## Lu6Ba4O13 [No. 45], migration of the barium interstitial, ion charge: 2, path: the easiest
ML-HSE06 on a learned potential's paths results
activation energy for migration: 0.84 eV

## PtNiBa6 [No. 163], barium vacancy (V_Ba) diffusion, path: the easiest
ML-r2SCAN on a learned potential's paths results
activation energy for migration: 0.51 eV